# ML estimates for materials that may not exist (not simulated directly)

| Crystal | Symmetry | System | Theory | Remark | Result |
|---|---|---|---|---|---|
| N10H14S2 | C2/c | - | ML-r2SCAN+rVV10 | - | ΔEf -0.24 eV per atom |
| FeScSe3 | I41/amd | Se_Sc center | ML-r2SCAN with HSE06 band edges | further charges may be stable | charge-state transition level (0/-) referenced to the VBM 0.71 eV |